{"compound": "CoPt2Zn", "space_group": "I4/mmm", "method": "ML-r²SCAN", "imaginary part of the interband dielectric function at 2 eV": 23.6}
{"compound": "Nb-Pd-Cu compound Nb3Pd2Cu", "space_group": "Cmmm", "method": "ML-r²SCAN", "ρλ [×10⁻¹⁶ Ω m²]": 8.4}
{"compound": "Co11Ni2Zn3", "space_group": "R-3m", "method": "ML-r²SCAN", "reflectance trough wavelength [nm]": 460}
{"compound": "Sr2La2NiTeWO12", "space_group": "R-3", "system": "at 300 K", "method": "ML-r2SCAN+U", "C_v-weighted anharmonic phonon linewidth as % of frequency": 2.81}